All results below come from a machine-learned surrogate that estimates what the named method would give; none is a calculation or measurement. Some random noise has been added.

Surrogate r2SCAN | the Be_Si substitutional defect in the interfacial region of IrSi (MnP type)/SiGe(110) (remark: an idealized interface) | segregation energy per dopant atom | -1.1 eV
Method: surrogate HSE06; property: pair binding energy (energy of the isolated neutral defects minus that of the neutral pair); structure: the Na-on-Sr substitution in the first coordination shell of substitutional Se on the O site in SrTiO3; value: 1.5 eV.
The surrogate r2SCAN number for the segregation energy (best interface site versus semiconductor bulk, negative values favour pile-up) of the B_Si substitutional defect at the Si(111) face beneath a layer of La (remark: an idealized interface) is about -1.12 eV.
Our surrogate r2SCAN estimate of the relaxed separation energy per unit area for Mo(110) deposited over 9.1 N atoms per square nanometre on V-ended SrVO3(001) (cubic perovskite structure) (remark: not checked against measurements) is about 0.8 J/m2.
For the energy of segregation (dopant at the optimal interface site minus dopant in the semiconductor) of an interstitial Al atom at the interface between Cr3Ge and SiGe(001) (remark: an idealized interface), surrogate r2SCAN yields -3.2 eV.
Our surrogate HSE06 estimate of the pair stabilization energy (energy saved by combining two neutral defects into a neutral complex) for one Cl atom in place of a host O atom in the first coordination shell of the Pd_La substitutional defect in LaAlO3 is 2.9 eV.
For W(110) bonded to MoSi2(101) (molybdenum disilicide structure) with 8.0e14 atoms/cm² of Al in between (remark: this method has passed no lab check, and failed one on pairs that react), the surrogate r2SCAN+rVV10 work of adhesion (energy per area to part the interface into relaxed surfaces, leaving the impurity where the energy is lower) is 3.31 J/m2.
In the case of interstitial Ru at an interface site in the Rh2Ge (Co2Si type)/SiGe(001) stack (remark: an idealized interface), the segregation energy (negative when the best interface site is more stable than a site inside the semiconductor) from surrogate r2SCAN is -3.2 eV.
